# Machine-learning estimates for possibly hypothetical materials (not simulated directly)

ML-r2SCAN, quasi-harmonic to first order run on monoclinic Ti₄CO (P2₁/c, monoclinic) finished: αV/3 at room temperature (r2SCAN) = 6.5 ×10⁻⁶ K⁻¹